Output of a DFT surrogate for possibly hypothetical materials (not simulated directly).

According to ML-r2SCAN+rVV10 with HSE06 band edges, Ag(001) on a NaCl(110) substrate has a Schottky barrier to the conduction band of 2.62 eV. At the ML-HSE06 with spin–orbit coupling level, Cd0.25Zn0.75O/Al0.3125Ga0.6875N on GaN(10−10) (remark: this method failed a lab check) shows a VBM of Cd₀.₂₅Zn₀.₇₅O relative to Al₀.₃₁₂₅Ga₀.₆₈₇₅N of 0.36 eV. According to ML-DFT-r2SCAN, Y₃InN [P3̄] has a bulk modulus B_0 of 83 GPa. According to ML-DFT-r2SCAN, ordered CoIn₀.₅Ga₂Al₀.₅ [Pnnm] has a bulk modulus B_0 of 108 GPa.